- RuAl(110) deposited on WSi2(001): ML-r2SCAN+rVV10 smallest cross-interface atomic separation 2.27 Å
- Hf4PbB7 (P-3m1, No. 164): ML-r2SCAN meta-GGA dielectric loss factor ε″ at 633 nm wavelength 19.9
- NaLiSO4 (P21/c, No. 14): ML-r2SCAN shifted to the HSE06 gap photovoltaic efficiency limit of a 0.5 μm film from direct optical transitions 0.0 %
- NdAl3(BO3)4 (R32, No. 155): ML-r2SCAN meta-GGA hydrostatic charge coefficient d_h (absolute value) 0.07 pC/N